Estimates from a network trained on simulations for materials that may not exist

Compound; Symmetry; Case; Method; Remark; Result
Hf2Bi2Se6S5; P2_12_12_1; (011)-oriented surface, from the bulk band edges; ML-r2SCAN+rVV10; -; ionization energy 5.7 eV
Be2ZnP2; P3m1; -; ML-r²SCAN; without LO-TO splitting; highest zone-center phonon 554 cm⁻¹
YGeB3SO10; Pnma; (210)-oriented surface, from the bulk band edges; ML-r²SCAN; -; ionization energy 7.3 eV
amorphous 28.3Al2O3-24.2Y2O3-33.3SiO2-14.2Ta2O5 (mol%); -; -; ML-r²SCAN; a learned potential made the glass; formation energy -3.3 eV/atom
amorphous SiO2/HfO2 with an oxide layer of 75% Al and 25% Ge; -; -; ML-r²SCAN; "a learned potential made the glass; this method failed a lab check; the HfO2 is largely crystalline"; threshold shift 0.18 V
Be3Cr15B4N8; P-4m2; (112)-oriented surface; ML-r²SCAN; -; surface energy 2.3 J/m²
TiGeTe6; C2/m; Br on Te's site; ML-r2SCAN+rVV10 with HSE06 band edges; further charges may be stable; transition level above valence band (+1/0) 0.5 eV
KZnCrF6; P-31c; -; ML-HSE; -; predicted band gap 5.9 eV